ML-r²SCAN predicts that MgNi5As2 (space group P2_1/m) has a Drude plasma frequency of 2.87 eV.
ML-r²SCAN gives Pd3Bi2S2 (space group I2_13) a Drude plasma frequency of 3.21 eV.